Within ML-r2SCAN meta-GGA, Na₃SnTe₃ (#14) is found to have a formation energy of -0.82 eV per atom.

Within ML-r2SCAN meta-GGA, the Ag host with In solute at T = 850 K is found to have a free energy of segregation to grain boundaries of -0.11 eV.

The (100) surface of Li5ZrAs3 (C2/c) was studied in ML-r2SCAN meta-GGA, where its ionization energy equals 3.88 eV.

ML WSe₂ supported on RuO₂ (110) was studied in ML-r2SCAN+rVV10 with HSE06 band edges (remark: this method failed a lab check), where its electron barrier equals 1.63 eV.